Within ML-r2SCAN, the uranium tin niobium oxide USnNb₂O₁₀ (Fddd, #70) is found to have a vibrational free energy F_vib at T = 50 K of 67.7 meV/atom.
Within ML-r2SCAN, the rubidium lanthanum tantalum oxide Rb₂La₂Ta₂O₉ (P4/mmm, #123) is found to have a vibrational free energy F_vib at T = 50 K of 55.1 meV/atom.
Within ML-r2SCAN, the barium platinum oxide BaPtO₃ (Cmcm, #63) is found to have a vibrational free energy F_vib at T = 50 K of 60.3 meV/atom.
Within ML-r²SCAN+U, TiH6RhO2 (P41) is found to have a vibrational free energy F_vib at T = 50 K of 178.6 meV/atom.
BGaO3 (Pmc21) was studied in ML-r2SCAN, where its vibrational free energy F_vib at T = 50 K equals 103.5 meV/atom.
SnSiTe₃ (P-31m, #162) was studied in ML-r²SCAN+rVV10, where its vibrational free energy F_vib at T = 50 K equals 23.6 meV/atom.
Within ML-r2SCAN, the gallium telluride Ga₂Te₅ (Cmc2₁, #36) is found to have a vibrational free energy F_vib at T = 50 K of 19.5 meV/atom.
LaCdAsO (P4/nmm, #129) was studied in ML-r2SCAN, where its vibrational free energy F_vib at T = 50 K equals 32.1 meV/atom.
Ca2GeO2S2 (P21/m) was studied in ML-r2SCAN, where its vibrational free energy F_vib at T = 50 K equals 50.8 meV/atom.
Within ML-r²SCAN+rVV10, NaZnSiO₂(BO₃) (I4, #79) is found to have a vibrational free energy F_vib at T = 50 K of 91.3 meV/atom.
Within ML-r2SCAN, the silver cadmium rhodium fluoride AgCdRhF₆ (P-31c, #163) is found to have a vibrational free energy F_vib at T = 50 K of 45.8 meV/atom.
the yttrium manganese aluminum telluride Y₃MnAlTe₇ (P6₃, #173) was studied in ML-r2SCAN, where its vibrational free energy F_vib at T = 50 K equals 21.3 meV/atom.